compound; space group; system; method; result
sodium tantalate; I4_1, tetragonal; -; ML-r²SCAN; high-frequency dielectric constant ε∞ (r2SCAN) 3.85
Al5As3S3; Pmm2, orthorhombic; (100) slab; ML-r²SCAN; surface energy 0.75 J/m^2